Estimated by a model fitted to DFT

Formula  Space group  Case  Functional  Remark  Result
beta-Si3N4  P63/m  Se on N's site next to interstitial H  ML-HSE06  -  pair binding energy for Se_N¹⁺ + H_i¹⁺ → (Se_N-H_i)²⁺ (isolated defects minus complex) -0.66 eV
cubic boron nitride  -  sodium on the boron site paired with vanadium in an interstitial position  ML-HSE06  -  pair binding energy for neutral defects (isolated defects minus complex) 8.13 eV
β-gallia  -  lithium on the gallium site paired with tellurium on the oxygen site  estimated HSE06  -  pair binding energy for Li_Ga²⁻ + Te_O⁰ → (Li_Ga-Te_O)²⁻ (isolated defects minus complex) 0.63 eV
cuprite dicopper oxide  -  lithium in an interstitial position paired with nickel in an interstitial position  ML-predicted HSE06  -  pair binding energy for E_F at the CBM (isolated defects minus complex) 0.18 eV
wurtzite gallium(III) nitride  -  tantalum on the gallium site paired with a gallium self-interstitial  estimated HSE06  -  pair binding energy for neutral defects (isolated defects minus complex) 1.55 eV
polar orthorhombic hafnium dioxide  Pca2_1  nitrogen hopping between interstitial positions, 3- charge state  surrogate r2SCAN  -  migration barrier 1.25 eV
zinc-blende boron arsenide  F-43m  hydrogen hopping between interstitial positions, 1- charge state  ML-estimated r2SCAN  -  migration barrier 1.13 eV
orthorhombic disilicon dinitride oxide  Cmc2_1  fluorine hopping between interstitial positions, 1+ charge state  ML-HSE06  -  migration barrier 1.82 eV
zinc-blende ZnS  F-43m  As on S's site next to Si on S's site  ML-HSE06  -  pair binding energy for As_S⁰ + Si_S⁰ → (As_S-Si_S)⁰ (isolated defects minus complex) 0.91 eV
bixbyite indium sesquioxide  Ia-3  barium hopping between interstitial positions, 2+ charge state  surrogate HSE06  -  migration barrier 1.93 eV
cubic aluminum arsenide  -  niobium on the aluminum site paired with chromium in an interstitial position  ML-HSE06  shallow levels aren't counted  (1-/0) defect level above the top of the valence band 2.04 eV
rhombohedral lanthanum aluminum oxide  -  cadmium on the lanthanum site paired with silicon on the lanthanum site  ML-estimated HSE06  -  pair binding energy for Cd_La¹⁺ + Si_La²⁺ → (Cd_La-Si_La)³⁺ (isolated defects minus complex) 0.29 eV